Machine-learning estimates, not calculations

Compound	Functional	W_sep [J m-2]
TiAl3 (101)/Y5Ge3 (10-10)	ML-predicted r2SCAN+rVV10	2.54